Calculated results with some random noise added

The Sc_{Hf}-F_{i} associate in monoclinic HfO2 (P21/c, monoclinic) was studied in approximate hybrid DFT (HSE06) (remark: Sc_Hf–F_i(0) can rearrange into a lower defect; the host may rearrange around Sc_Hf–F_i(0); the host may rearrange around Sc_Hf–F_i(-1); Sc_Hf–F_i can rearrange into a lower defect), where its acceptor ionization energy (0/-1) equals 1.45 eV. Interstitial F next to interstitial H in diamond cubic Si (Fd-3m) was studied in approximate hybrid DFT (HSE06) (remark: at or just beyond a band edge in HSE06), where its (+2/0) CTL above the VBM equals -0.05 eV. The Li_{Ga}-P_{N} associate in hexagonal GaN was studied in approximate hybrid DFT (HSE06) (remark: Li_Ga–P_N can rearrange into a lower defect), where its (-1/-2) CTL above the VBM equals 1.69 eV. Within approximate hybrid DFT (HSE06), the In_{Zr} defect in monoclinic ZrO2 (P21/c, monoclinic) is found to have an acceptor ionization energy (0/-1) of 0.81 eV. Within approximate hybrid DFT (HSE06), the F_{S}-v_{S} associate in 2H-MoS2 (P63/mmc, hexagonal) (remark: at or just beyond a band edge in HSE06) is found to have a (-1/-2) CTL above the VBM of 1.47 eV. Within approximate hybrid DFT (HSE06), the B_{Ge}-v_{Ge} associate in zinc blende Si0.5Ge0.5 (ordered arrangement of the alloy atoms) (remark: B_Ge–v_Ge(-1) can rearrange into a lower defect; B_Ge–v_Ge(-2) can rearrange into a lower defect) is found to have a (-1/-2) CTL above the VBM of -0.04 eV. The Ge_{La}-v_{La} associate in hexagonal La2O3 (P-3m1, trigonal) was studied in approximate hybrid DFT (HSE06) (remark: the host may rearrange around Ge_La–v_La(-4); Ge_La–v_La(-4) may not be converged; Ge_La–v_La can rearrange into a lower defect), where its (-2/-4) CTL above the VBM equals 3.57 eV. The Si_{B}-v_{N} associate in BN (F-43m, cubic) was studied in approximate hybrid DFT (HSE06), where its (+2/+1) CTL above the VBM equals 2.37 eV. The Sc_{Hf}-Y_{Zr} associate in ordered Hf0.5Zr0.5O2 (Pc, monoclinic) (ordered arrangement of the alloy atoms) was studied in approximate hybrid DFT (HSE06) (remark: the host may rearrange around Sc_Hf–Y_Zr(+1)), where its (+1/0) CTL above the VBM equals 0.46 eV. The Ga_{Al}-Mg_{Al} associate in alpha-Al2O3 was studied in approximate hybrid DFT (HSE06), where its (+2/+1) CTL above the VBM equals 0.33 eV. The C_{N}-Ge_{Si} associate in beta-Si3N4 was studied in approximate hybrid DFT (HSE06), where its (+1/0) CTL above the VBM equals 1.21 eV. The Hf_{Ge}-v_{Ge} associate in quartz-type GeO2 was studied in approximate hybrid DFT (HSE06), where its acceptor ionization energy (0/-1) equals 2.79 eV. The P_{Si}-Ti_{Hf} associate in hafnon (HfSiO4) was studied in approximate hybrid DFT (HSE06), where its acceptor ionization energy (0/-1) equals 5.94 eV. The C_{O}-C_{O} associate in bixbyite In2O3 (Ia-3, cubic) was studied in approximate hybrid DFT (HSE06) (remark: C_O–C_O(+6) may not be converged; a level of C_O–C_O may be missing), where its (+6/+4) CTL above the VBM equals 0.74 eV. Within approximate hybrid DFT (HSE06), Mg on Zn's site next to a vacancy of Zn in wurtzite ZnO (P63mc) is found to have a (+1/0) CTL above the VBM of 0.06 eV. Within approximate hybrid DFT (HSE06), Li on Al's site next to Y on Al's site in wurtzite AlN (P63mc) (remark: the host may rearrange around Li_Al–Y_Al(+1)) is found to have a (+1/-1) CTL above the VBM of 1.11 eV. The Mg_{Ti}-H_{i} associate in tetragonal SrTiO3 was studied in approximate hybrid DFT (HSE06) (remark: sensitive to the host's soft mode; the perfect host can distort, which the reference lacks; the host may rearrange around Mg_Ti–H_i(+1)), where its (+1/-1) CTL above the VBM equals 0.22 eV. Within approximate hybrid DFT (HSE06), the C_{As}-C_{As} associate in CuAu-type In0.5Ga0.5As (ordered arrangement of the alloy atoms) is found to have a (+2/-2) CTL above the VBM of -0.09 eV.